Approximate values: calculated results with some random noise added.

As for a substitutional Si impurity at the Al site neighboring a substitutional Ca impurity at the La site in rhombohedral LaAlO₃, the binding energy (neutral defects, > 0 is attractive) with approximate HSE06 comes out at 5.7 eV.
Turning to Mn_Ga or Mn_In at the In₀.₅Ga₀.₅P/GaAs(001) interface (1.56×10¹⁴ cm⁻²), the approximate r²SCAN energy of partitioning from GaAs into In₀.₅Ga₀.₅P amounts to about -0.12 eV.
The short answer is that the approximate HSE06 binding energy ((Ga_Si–S_Si)⁺¹ from Ga_Si⁻¹ + S_Si⁺², > 0 is attractive) for Ga on Si's site next to S on Si's site in diamond cubic Si (Fd-3m) is about 1.48 eV.
For a system consisting of the Cu interstitial at the interface between GaP and the Si(001) substrate (1.69×10¹⁴ cm⁻²), the approximate r²SCAN interface segregation energy E_seg with respect to bulk Si is 0.06 eV.
For ZnO(101̄0) (P6₃mc) on a SnO₂(110) (P4₂/mnm) substrate, approximate r2SCAN+rVV10 with HSE06 band edges gives the ΔEv (ZnO relative to SnO₂) as about 1.2 eV.
In approximate PBE0, the binding energy ((N_O–V_Y)⁺² from N_O⁺² + V_Y⁰, > 0 is attractive) associated with an Y vacancy neighboring a substitutional N impurity at the O site in cubic Y₂O₃ is about 5.0 eV.
Result for AlP(110) (F4̄3m) on a LaAlO₃(110) (Pm3̄m) substrate, approximate r2SCAN+rVV10 with HSE06 band edges level, ΔEc (AlP relative to LaAlO₃): 0.11 eV.
Within the approximate r²SCAN approximation, the transition level ε(+3/+5) measured from the VBM for a substitutional S impurity at the O site neighboring a substitutional F impurity at the O site in monoclinic HfO₂ (remark: F_O–S_O(+5) may not be converged; a level of F_O–S_O may be missing) takes the value 0.65 eV.
[approximate r²SCAN] The energy difference, bulk interstitial in Si₀.₂₅Ge₀.₇₅ minus principal interface site for interstitial Na at the Ge/Si₀.₂₅Ge₀.₇₅(001) interface (1.59×10¹⁴ cm⁻²) (remark: the alloy is an ordered stand-in) is -0.04 eV.
For a F interstitial defect neighboring a substitutional P impurity at the N site in wurtzite GaN, the metastable transition level ε(+1/+2) measured down from the CBM expected from approximate HSE06 is 2.36 eV.
Approximate r2SCAN (VASP, relaxed) predicts the change in n-type Schottky barrier height for the Se-doped a-Ti₀.₅₀Si₀.₅₀/Si contact (sample 7, dopant on Si site 8 in the film, coordination 8 Ti + 1 Si) to be about -0.09 eV.
Within the approximate HSE06 approximation, the transition level ε(-1/+1) measured from the VBM for a H interstitial defect neighboring a substitutional C impurity at the Si site in β-Si₃N₄ takes the value 2.92 eV.
The energy of partitioning from In₀.₅Ga₀.₅P into In₀.₅Al₀.₅P that approximate r²SCAN assigns to B replacing Al, Ga or In at the interface of In₀.₅Al₀.₅P grown on (001) In₀.₅Ga₀.₅P (1.55×10¹⁴ cm⁻²) is about 0.1 eV.
Question: For Mg dissolved in Ti at 900 K, what is the solute segregation energy at the strongest trapping site in approximate r²SCAN? Answer: -0.05 eV.
With the approximate HSE06 functional, the migration energy (Em) parallel to [0 1 0] for Coᵢ diffusion in monoclinic Ga₂O₃ (C2/m, β-phase, charge state +3) (remark: r2SCAN's barrier changed by -0.31 eV from the smaller supercell to the larger, so it may not be converged in the cell's size; At the highest saddle the closed shell isn't the lowest electronic state; If the spin changes on the way, to 4 unpaired electrons, the barrier in r2SCAN in the smaller cell could be as low as 1.05 eV; In r2SCAN, in the smaller cell, this record's own spin lies at only 0.96 eV at the highest saddle of the path with 4 unpaired electrons; If the spin changes on the way, to 2 unpaired electrons, the barrier in r2SCAN could be as low as 0.83 eV; If the spin changes on the way, to 2 unpaired electrons, the barrier in HSE06 could be as low as 0.78 eV; In r2SCAN, in the smaller cell, this record's own spin lies at only 0.80 eV at the highest saddle of the path with 2 unpaired electrons) works out to 1.9 eV.
